Estimates, from a fitted model

# ML-estimated zero-frequency dielectric constant; ML-estimated thermal conductivity λ [W/(m K)]
lanthanum manganese gallium oxide LaMn₀.₂Ga₀.₈O₃: 25 3.37
zirconium tantalum europium oxide ZrTaEuO₆: 27 3.90
InNiGaO4: 10 6.9
Cs6Nb2Se10Zr: 10 0.467
BaHf0.9Ti0.1O3: 43 4.90
GeMg₂S₂Se₈Zn₆: 9 1.86
copper strontium niobium oxide CuSr₄Nb₄O₁₅: 24 1.96
Al0.6In0.4N: 10 22.0
NdH6C5S7: 6.1 1.86
orthorhombic Ti₀.₂₅Zr₀.₂₅Si₀.₀₃₇₅Hf₀.₂₁₂₅Sn₀.₂₅O₂ (Pbcn): 25 3.03
SrTi₀.₂₈Si₀.₇₂O₃: 13 2.42
hafnium thallium cobalt chloride Hf₃TlCoCl₁₅: 6.5 0.75
hexagonal calcium niobium oxide CaNb₄O₁₁ (P6₃22): 41 2.76
calcium europium niobium oxide Ca₂EuNbO₆: 27 2.57
BaO₇Si₂Sr₂: 11 1.66
lanthanum holmium tantalum oxide La₂HoTaO₇: 27 1.10
cobalt lanthanum selenide CoLa₂Se₄: 22 1.11
KN₃O₉Zn: 4.8 1.31
NaLiC2O2: 5.9 2.80
Bi₂S₇Zr₂: 39 1.21
monoclinic AlBeGeHS₅ (P2₁/c): 7.4 2.76
sodium silver molybdenum oxide Na₀.₇₈Ag₁.₂₂MoO₄: 9 1.13
DyO₆SiTa: 19 2.86
ZrO4: 12 5.5